- CsRbGeI4 [I4mm]: ML-hybrid DFT (HSE06) electronic part of the relative permittivity (εel) 5.58
- SbFeO3 [Cm]: ML-DFT (r2SCAN) ε_elec from r2SCAN 5.82
- BaTiTeO6 [P-3m1]: ML-DFT (r2SCAN) electronic part of the relative permittivity (εel) 3.67
- Zn2In6HgS12 [Fd-3m]: ML-DFT (r2SCAN) ε_elec from r2SCAN 7.00
- Cs4In2S5 [P-1]: ML-DFT (r2SCAN) electronic part of the relative permittivity (εel) 3.75
- Sc23WSe24S24 [P1]: ML-DFT (r2SCAN) ε_elec from r2SCAN 8.7
- SrNiF4 [I4/mcm]: ML-hybrid DFT (HSE06) electronic part of the relative permittivity (εel) 2.20
- weberite-type Ag2NiAlF7: ML-hybrid DFT (HSE06) electronic part of the relative permittivity (εel) 2.40